Approximate values: calculated results with some random noise added.

System: the a-Al2O3–Be3Mo interface (remark: a learned potential made the glass); functional: approximate r2SCAN meta-GGA; work of separation W_sep without relaxation: about 3.03 J m⁻².
For H in an interstitial position in alpha-SnO (remark: at or just beyond a band edge in HSE06), approximate r2SCAN meta-GGA gives the transition level (+/-) above Ev as about 0.2 eV.
For Hf5Sn3 deposited on Cd2SeTe (001) (remark: this method failed its lab check), the approximate r2SCAN with HSE06 band edges Schottky barrier to the valence band is 0.97 eV.
Q: What is the approximate r2SCAN with HSE06 band edges Schottky barrier to the conduction band for Ta2Ni deposited on α-Ga2O3 (0001) (remark: this method failed its lab check)? A: -0.12 eV.
Approximate HSE06 hybrid DFT puts the barrier to long-range migration in three dimensions for Sc migration by the vacancy mechanism in SnO2 (P42/mnm, rutile, on Sn's site, paired with a vacancy of Sn, charge -5) (remark: r2SCAN's barrier changed by -0.33 eV from the smaller supercell to the larger, so it may not be converged in the cell's size; The guest and the vacancy have formal charges of one sign, so they may repel, and be kept together only by the definition) at about 2.57 eV.
In the case of the Si–vacancy pair moving on the Rh sublattice in fcc Rh, the barrier to long-range migration in three dimensions from approximate r2SCAN meta-GGA is about 1.32 eV.
The predicted triple acceptor level (2-/3-) above Ev for a vacancy of Ge next to interstitial F in diamond-cubic Ge (Fd-3m), using approximate r2SCAN meta-GGA, is 0.7 eV.
System: a F substitutional on O adjacent to a Ga substitutional on Mg in B1 MgO; functional: approximate r2SCAN meta-GGA; metastable donor level (+/0) above Ev: 3.91 eV.
Approximate r2SCAN+rVV10 with HSE06 band edges predicts the CBO (HfO2 relative to SiC) for Fm-3m HfO2(111) on 6H SiC(0001)B to be 1.34 eV.
Result for a Hf substitutional on Al adjacent to a Si substitutional on Al in corundum (Al2O3), approximate r2SCAN meta-GGA level, metastable double donor level (2+/+) above Ev: about 4.83 eV.
If you need the segregation energy per point defect for a Σ5(310) grain boundary in W with Cl in hole 3, approximate r2SCAN (Ansatz, relaxing) gives -3.8 eV.
Approximate r2SCAN with HSE06 band edges Schottky barrier to the conduction band for dinickel phosphide deposited on zinc oxide (0001) (remark: this method failed its lab check): about 0.3 eV.
For the metastable acceptor level (0/-) below Ec of Ge on Zr's site next to Si on Zr's site in monoclinic ZrO2 (P21/c), approximate HSE06 hybrid DFT yields 0.9 eV.
For the barrier to long-range migration in three dimensions of the In–vacancy pair moving on the Y sublattice in bixbyite Y2O3 (-3 charge state), approximate HSE06 hybrid DFT yields about 2.3 eV.
